Estimates, from a fitted model

Columns: ML-estimated thermal conductivity [W/mK]; ML-estimated highest optical mode frequency [cm⁻¹]; ML-estimated formation energy [eV per atom]; ML-estimated volume per atom [Å³]
In2Zn2Te5 (space group R3m): 1.57 206 -0.46 31.5
SnAs4S3: 1.74 339 -0.23 23.2
Tb3FeGaO7: 2.29 712 -3.13 12.85
IrF4: 3.33 681 -1.48 12.98
Tl0.75Na0.2In0.5Al0.5Te2: 0.374 319 -0.51 31.7
LaCoNi4: 26.1 281 -0.24 14.41
Cr0.58Yb1.42Sn2O7: 3.63 770 -2.64 11.96
Ba3Ru2O7: 2.32 655 -2.26 14.72